Estimated by a model fitted to DFT

With ML-predicted HSE06, we obtain for In substituting for C and S occupying one C site side by side in 4H-SiC (P63mc) a E_B (neutral) of 1.8 eV. With ML-HSE06, we obtain for the B_Hf-La_Hf pair in monoclinic HfO2 a binding energy of the pair in charge state -3 of 0.25 eV.